Surrogate-model predictions for known or invented materials

We ran ML-r2SCAN meta-GGA on Os2SnV intermetallic (space group Pmmn) and found that its formation enthalpy is -0.03 eV/atom. We ran ML-r2SCAN with HSE06 band edges on interstitial O in Li4MgZnSiO6 (space group Pbam) (remark: further charges may be stable) and found that its trap level Et − Ev (+1/0) is 0.88 eV. When Al0.5625Ga0.4375As0.375P0.625/In0.25Ga0.75P on GaAs(001) is calculated with ML-HSE06 + SOC (remark: this method failed a lab check), the VBO (first layer relative to the second layer) is -0.11 eV. When Mo9Ni7P6 (space group P-1) is calculated with ML-r2SCAN meta-GGA, the predicted electronic band gap is 0.00 eV. When vacancy-mediated Ho self-diffusion in holmium vanadium oxide HoVO4 (space group I4_1/amd) (ion charge: 3, path: the easiest) is calculated with ML-r2SCAN on a learned potential's paths, the E_mig is 2.49 eV. We ran ML-r2SCAN+rVV10 with HSE06 band edges on an YP (100) (Fm-3m) contact on WSe2 (0001) (P6_3/mmc) (remark: this method failed a lab check) and found that its n-type Schottky barrier height is 0.45 eV. We ran ML-HSE06 + SOC on the interface of GaAsSb (43.75% Sb) with InAs on a (110) InAs substrate (remark: this method failed a lab check) and found that its VBO (first layer relative to the second layer) is 0.43 eV. When C2FrO6Sc (space group C2/c) is calculated with ML-r2SCAN meta-GGA, the total (electronic + ionic) dielectric constant is 9.0. We ran ML-r2SCAN meta-GGA on the nickel germanide NiGe3 (space group Im-3) and found that its formation enthalpy is -0.01 eV/atom. We ran ML-r2SCAN meta-GGA on the cadmium neptunium oxide Cd3NpO6 (space group R-3) and found that its hole eff. mass is 13.1 m_0. When the cadmium copper oxide CdCu2O4 (space group Pmna) is calculated with ML-r2SCAN meta-GGA, the total (electronic + ionic) dielectric constant is 11.4. When Mo–Mg–Ti glass (64 at.% Mo, 23 at.% Mg and 13 at.% Ti) is calculated with ML-r2SCAN meta-GGA (remark: a learned potential made the glass; the modulus is about 15% above a fully relaxed glass's), the modulus of elasticity is 111 GPa. We ran ML-r2SCAN meta-GGA on As15SbV16 (space group Cm) and found that its formation enthalpy is -0.58 eV/atom. When ZnAl4S7 (space group P-43m) is calculated with ML-r2SCAN meta-GGA, the hole eff. mass is 1.65 m_0. We ran ML-HSE06 hybrid DFT on the strontium magnesium selenide Sr3Mg5Se8 (space group R-3m) and found that its electronic dielectric constant is 5.45. We ran ML-r2SCAN+rVV10 on the sodium strontium lanthanum selenide NaSr2LaSe4 (space group P2/m) and found that its B0 is 43.4 GPa.